# Estimates from a network trained on simulations for possibly hypothetical materials (not first-principles results)

| compound | theory | free energy of segregation to grain boundaries [eV] |
|---|---|---|
| Li-doped Cu at 450 K | ML-r2SCAN meta-GGA | -0.26 |
| I-doped W at 550 K | ML-r2SCAN meta-GGA | -2.37 |